Ba2YSbO6 in Fm-3m, no. 225, F_O center by ML-HSE (remark: further charges may be stable) → trap level E_t − E_v (+/0) 4.48 eV
Ga2Te3S5Br6 in I422, no. 97, F_S center by ML-HSE (remark: further charges may be stable) → trap level E_t − E_v (+/0) 1.19 eV
KDyS2 in R-3m, no. 166, Zr_Dy center by ML-DD-RSH-CAM (remark: further charges may be stable; 4f levels left out) → trap level E_t − E_v (+/0) 3.14 eV
Na2PtH6 in Fm-3m, no. 225, Mg_Na center by ML-HSE (remark: further charges may be stable) → trap level E_t − E_v (+/0) 4.51 eV